Surrogate-model predictions

At the ML-HSE06 level, boron incorporated on the silicon sublattice next to zirconium incorporated on the carbon sublattice in 3C-SiC shows a binding energy (positive if they attract) (B_Si(0) + Zr_C(+2) → B_Si–Zr_C(+2)) of 2.89 eV.